Properties predicted by machine learning (not calculations)

Within ML-r2SCAN with HSE06 band edges, Al_In in InAlP2 [I-42d] (in the growth that favours it most) (remark: further charges may be stable) is found to have a formation energy (charge 0, Fermi level at VBM) of 0.0 eV.